Estimates, from a fitted model

ML-estimated lattice constant of Cu0.5782Li0.0118Ga0.575Ge0.42S2 [I-42d] is 5.396 Angstrom at RT.